Q: What does ML-r²SCAN give for the (10-11) surface of AgPmS2 [R-3m]?
A: The surface energy γ is 0.49 J/m^2.

Q: What does ML-r²SCAN+rVV10 give for the (0001) face of AlBa3N3 [P63/m, No. 176]?
A: The surface energy γ is 0.48 J/m^2.

Q: What does ML-r²SCAN give for the (11-20) surface of ZnW2Se3 [P63/mmc]?
A: The surface energy γ is 0.38 J/m^2.

Q: What does ML-r²SCAN give for the (-2 2 1) face of AlF12Mn2Na5 [P-1, No. 2]?
A: The surface energy γ is 0.51 J/m^2.

Task: estimate the ML-r²SCAN result for the (1 0 1) face of Ge5Ta2Ti4 [Ibam, No. 72].
Answer: surface energy γ 1.79 J/m^2

Q: What does ML-r²SCAN give for the (1 0 1) face of GaLiS2 [P-4m2, No. 115]?
A: The surface energy γ is 0.58 J/m^2.

Task: estimate the ML-r²SCAN+rVV10 result for the (1 0 2) face of ordered Hg0.5Cd0.5S0.5Se0.5 [I212121, No. 24].
Answer: surface energy γ 0.41 J/m^2

Task: estimate the ML-r²SCAN result for the (110) surface of Sr4Al6O12S [I-43m].
Answer: surface energy γ 1.39 J/m^2